Note: every value here is a machine-learned estimate of the named method's result; none was calculated or measured. Some random noise has been added.

According to ML-predicted HSE06, the defect-defect binding energy for a substitutional Mn atom and Fe on a host lattice site in adjacent positions in the silicon lattice (remark: all defects neutral) equals 1.5 eV.
Property: total complex binding energy (summed formation energies of the neutral constituents minus that of the neutral cluster); system: the MgBi2V complex in silicon; ML-predicted HSE06 value: about 5.84 eV.
In the case of Au at an interstitial site located at the Si(001)/Ag3Sn boundary (remark: an idealized interface), the segregation energy per dopant atom from ML-predicted r2SCAN is -2.43 eV.
The predicted pair binding energy (neutral charge states, negative if unbound) for one Zr atom in an interstitial position adjacent to Te occupying one C site in 4H-SiC, using ML-predicted HSE06, is 0.01 eV.
If you need the binding energy (neutral pair relative to its separate neutral parts, positive if bound) for germanium containing Ag occupying one Ge site and the Sr-on-Ge substitution as nearest neighbours, ML-predicted HSE06 gives 1.9 eV.
The value we adopt for the ML-predicted r2SCAN segregation energy (negative when the best interface site is more stable than a site inside the semiconductor) of a single Ga atom replacing Si at the Mo3Ga/Si(111) interface (remark: an idealized interface) is about -0.88 eV.
Q: What is the ML-predicted r2SCAN dopant segregation energy (positive if the dopant prefers the semiconductor interior to every interface site) for Co at an interstitial site located at the Si(111)/LaGe boundary (remark: an idealized interface)? A: -2.0 eV.
For the neutral-pair binding energy (positive when the pair is more stable than its separate neutral parts) of a single vanadium atom replacing W and the Cu_i defect in adjacent positions in the WSe2 (P63/mmc) lattice, ML-predicted HSE06 yields 1.7 eV.
If you need the work of separation (relaxed, with the impurity staying on whichever surface gives the lower energy) for an overlayer of In(101) on SiO2(101) (α-cristobalite structure) with Zr at an areal density of 6.1 nm^-2 at the buried interface (remark: this method failed a lab check: a work of adhesion's change between two substrates), ML-predicted r2SCAN+rVV10 gives 0.5 J/m².
